Wherever a method is named below, the value is a machine-learned estimate of what it would give, not a calculation or measurement. Some random noise has been added.

With the ML-predicted DFT (r2SCAN) functional, the segregation energy for Ti at an interstitial site at the TaRu/Si (111) interface (remark: an idealized interface) works out to -2.3 eV.
Next is the complex formed when one Hf atom in an interstitial position joins a dopant-vacancy complex of composition P4V in Si, where ML-predicted hybrid DFT (HSE06) puts the interstitial detachment energy (cost of moving the added interstitial far from the cluster, all species neutral) at about 2.4 eV.
ML-predicted hybrid DFT (HSE06) puts the binding energy (positive if they attract) (between neutral defects) for a pair made of Y on the Ti site and Sc at an interstitial site in anatase O<sub>2</sub>Ti at 3.6 eV.
Evaluating the total vacancy-dopant binding energy for a single As3BeV defect in Ge (remark: all defects neutral) with ML-predicted hybrid DFT (HSE06) gives 5.4 eV.
ML-predicted hybrid DFT (HSE06) | Ge-site Pd neighboring Ge-site vanadium in zinc-blende Si0.5Ge0.5 (long-range-ordered alloy) | Eb (neutral pair from neutral constituents, positive if bound) | about 1.5 eV
For a complex of a substitutional Ti impurity at the Ge site and a Ti interstitial (Ti_Ge–Ti_i) in rutile GeO2 (P42/mnm), ML-predicted hybrid DFT (HSE06) gives the binding energy (positive if they attract) (between neutral defects) as about 0.9 eV.
The ML-predicted hybrid DFT (HSE06) interstitial trapping energy (energy before capture minus energy after, neutral charge states throughout) for a complex of one vacancy and one Ga on adjoining lattice sites in Ge with an extra Fe atom between lattice sites attached is 3.5 eV.
We consider a Mg–C defect pair (Mg$_{Si}$–C$_{i}$) in zinc-blende Si$_{0.5}$Ge$_{0.5}$ (compositionally ordered alloy), for which the ML-predicted hybrid DFT (HSE06) pairing energy (isolated defects minus complex) for neutral pair from neutral constituents is 1.1 eV.
Checked the ML-predicted hybrid DFT (HSE06) interstitial trapping energy for diamond cubic Si containing the Pt_i defect attached to the CV complex (remark: all defects neutral) and got 5.28 eV.
Next is Bi on In's site next to vanadium on In's site in bixbyite In2O3 (Ia-3), where ML-predicted hybrid DFT (HSE06) puts the binding energy of the complex (positive if bound) for neutral pair from neutral constituents at 0.90 eV.
